# ML estimates (not simulated directly)

Calculations on the InAs/InxAl1−xAs (x = 0.625) heterojunction grown on GaSb(001) with ML-HSE06 + spin-orbit coupling (remark: this method failed a lab check) yield a CBM of In0.625Al0.375As relative to InAs of 0.47 eV.
With ML-r²SCAN with HSE06 band edges, we obtain for Li substituting for Be in beryllium selenide in F-43m (remark: further charges may be stable) a charge-state transition level (−1/0) referenced to the VBM of 0.49 eV.
Calculations on Se10Ba11NO2 in P-1 with ML-r²SCAN+rVV10 yield a mh* of 9.2 m₀.
With ML-r2SCAN, we obtain for the (110) surface of NiRhZnAl in F-43m a vacuum work function of 4.88 eV.
With ML-HSE06, we obtain for Ba5BiMo4S8F21 in Pnma a predicted bandgap of 2.87 eV.
With ML-r²SCAN+rVV10, we obtain for SrZnO2(101) on Gd2O3(110) (remark: this method failed a lab check) a work of separation W_sep of 1.59 J/m2.
Calculations on Ca4LaTi2Fe3O12 in P-4m2 with ML-r²SCAN+U yield a shear modulus G of 67 GPa.
With ML-r2SCAN, we obtain for Sn in the Ag matrix (T = 400 K) a free energy of grain boundary segregation of -0.17 eV.
Calculations on a two-layer Ta3I8 slab with ML-r²SCAN+rVV10 (remark: this method failed a lab check) yield an ideal work of separation of 0.251 J/m2.
Calculations on PdGa5 on Si(001), with segregated Er with ML-r²SCAN with HSE06 band edges (remark: this method failed a lab check; 4f levels left out) yield an electron injection barrier of 0.36 eV.
Calculations on BiCoOS in R-3m with ML-r2SCAN yield a bulk elastic modulus of 87 GPa.
Calculations on crystalline NbVC2 on amorphous Al2O3 with ML-r2SCAN (remark: a learned potential made the glass; this method failed a lab check) yield a gate electrode EWF of 4.21 eV.